Formula, Space group, Theory, Remark, Result
"Ba0.5Pb0.5TiO3/AgTaO3 interface, pseudomorphic on KTaO3(001)", -, an ML model of a dielectric-dependent hybrid + spin-orbit coupling, this method failed a lab check, CBO (AgTaO3 relative to Ba0.5Pb0.5TiO3) 0.37 eV
Er3Si5 on c-BN(001), -, ML-r²SCAN with HSE06 band edges, this method failed a lab check; 4f levels left out, n-SBH 3.35 eV
Ru(10-10) [P6_3/mmc]/ZnSnAs2(110) [I-42d], -, ML-r²SCAN+rVV10, this method failed a lab check, work of separation (WoS) 2.99 J/m²
"I-42d MgGeAs2(100) on P42/mnm MgF2(101), fit 2", -, ML-r²SCAN+rVV10 with HSE06 band edges, -, VBO (MgGeAs2 relative to MgF2) 6.01 eV
"Ba0.5Pb0.5SnO3/Ba0.5Pb0.5Zr0.75Ti0.25O3 interface, pseudomorphic on K0.5Ag0.5NbO3(001)", -, an ML model of a dielectric-dependent hybrid + spin-orbit coupling, this method failed a lab check, VBO (Ba0.5Pb0.5SnO3 relative to Ba0.5Pb0.5Zr0.75Ti0.25O3) -0.61 eV
GeRu2O7, P-1, ML-r²SCAN+rVV10, -, formation enthalpy -1.28 eV/atom
Tc2GaAlAs2, C2, ML-HSEsol, -, ε_s 41.2
Sr2MgCo2Sc3, Cm, ML-r2SCAN, -, formation enthalpy 0.02 eV/atom
Sr3Ir4In4, Im-3m, ML-r2SCAN, -, K_0 89 GPa
"IrSi/a-Al2O3 gate stack, with 7 interfacial O atoms per nm²", -, ML-r2SCAN, a learned potential made the glass; this method failed a lab check, effective work function 5.05 eV
glassy Si17.9P8.6Zr5.4O68.1, -, ML-r²SCAN+rVV10, a learned potential made the glass, per-atom formation energy -2.90 eV/atom
"Y0.5Bi0.5Al0.5Lu0.5O3/Sr0.5Ca0.5SnO3 interface, pseudomorphic on LaGa0.5Sc0.5O3(001)", -, an ML model of a dielectric-dependent hybrid + spin-orbit coupling, this method failed a lab check, VBO (Y0.5Bi0.5Al0.5Lu0.5O3 relative to Sr0.5Ca0.5SnO3) 1.87 eV